ML-r²SCAN+rVV10 shifted to the HSE06 gap gives Cr2Rb3Cl9 [P63/mmc] an optical absorption edge at 1 μm⁻¹ (direct transitions only) of 4.05 eV. ML-r²SCAN shifted to the HSE06 gap gives Co2SrH8 [C2/m] an optical absorption edge at 1 μm⁻¹ (direct transitions only) of 2.91 eV. ML-r²SCAN+rVV10 shifted to the HSE06 gap gives C8H8Ag2F4 [P21/c] an optical absorption edge at 1 μm⁻¹ (direct transitions only) of 4.87 eV. ML-r²SCAN shifted to the HSE06 gap predicts that ZnTe2 [Pa-3] has an optical absorption edge at 1 μm⁻¹ (direct transitions only) of 1.43 eV. ML-r²SCAN shifted to the HSE06 gap predicts that Na3LiRu2O6 [C2/m] has an optical absorption edge at 1 μm⁻¹ (direct transitions only) of 2.01 eV. ML-r²SCAN+rVV10 shifted to the HSE06 gap gives PtBr2Cl2 [Cmmm] an optical absorption edge at 1 μm⁻¹ (direct transitions only) of 2.04 eV. ML-r²SCAN+rVV10 shifted to the HSE06 gap gives NpCoRbSe3 [Cmcm] an optical absorption edge at 1 μm⁻¹ (direct transitions only) of 1.53 eV. ML-r²SCAN shifted to the HSE06 gap gives MgSn2F9 [P-1] an optical absorption edge at 1 μm⁻¹ (direct transitions only) of 4.80 eV. ML-r²SCAN+rVV10 shifted to the HSE06 gap gives CuBa2As [Fm-3m] an optical absorption edge at 1 μm⁻¹ (direct transitions only) of 1.10 eV. ML-r²SCAN+rVV10 shifted to the HSE06 gap predicts that Hg6Cs2S7 [C2/c] has an optical absorption edge at 1 μm⁻¹ (direct transitions only) of 2.19 eV. ML-r²SCAN+rVV10 shifted to the HSE06 gap predicts that C9H8FIOSe [P21] has an optical absorption edge at 1 μm⁻¹ (direct transitions only) of 3.81 eV. ML-r²SCAN shifted to the HSE06 gap+SOC gives Bi4Al2AcCa3As [R-3m] an optical absorption edge at 1 μm⁻¹ (direct transitions only) of 0.75 eV. ML-r²SCAN shifted to the HSE06 gap+SOC predicts that K2BiHfO7P [P21/m] has an optical absorption edge at 1 μm⁻¹ (direct transitions only) of 4.31 eV. ML-r²SCAN+rVV10 shifted to the HSE06 gap gives C30H24CuAs6O10S2 [P-1] an optical absorption edge at 1 μm⁻¹ (direct transitions only) of 3.66 eV. ML-r²SCAN+U+rVV10 shifted to the HSE06 gap predicts that VLi2OF4 [Cmcm] has an optical absorption edge at 1 μm⁻¹ (direct transitions only) of 4.15 eV. ML-r²SCAN shifted to the HSE06 gap gives PdHgTlF6 [Imma] an optical absorption edge at 1 μm⁻¹ (direct transitions only) of 2.24 eV. ML-r²SCAN shifted to the HSE06 gap gives RbAsO3 [P-1] an optical absorption edge at 1 μm⁻¹ (direct transitions only) of 5.77 eV. ML-r²SCAN+U+rVV10 shifted to the HSE06 gap gives WFe2Rb4Cl10F4 [I4/mmm] an optical absorption edge at 1 μm⁻¹ (direct transitions only) of 3.40 eV. ML-r²SCAN shifted to the HSE06 gap predicts that GaBa5LiN3F5 [Pnma] has an optical absorption edge at 1 μm⁻¹ (direct transitions only) of 2.64 eV. ML-r²SCAN+rVV10 shifted to the HSE06 gap predicts that NpLiCsSe3 [Cmcm] has an optical absorption edge at 1 μm⁻¹ (direct transitions only) of 2.24 eV. ML-r²SCAN+rVV10 shifted to the HSE06 gap gives Zn2BaS3 [P-3m1] an optical absorption edge at 1 μm⁻¹ (direct transitions only) of 3.07 eV. ML-r²SCAN shifted to the HSE06 gap gives SbO5N [P-1] an optical absorption edge at 1 μm⁻¹ (direct transitions only) of 4.35 eV. ML-r²SCAN+rVV10 shifted to the HSE06 gap gives C14H32N2O8As2 [P-1] an optical absorption edge at 1 μm⁻¹ (direct transitions only) of 6.58 eV. ML-r²SCAN shifted to the HSE06 gap predicts that AlPdCl6 [P-1] has an optical absorption edge at 1 μm⁻¹ (direct transitions only) of 1.97 eV.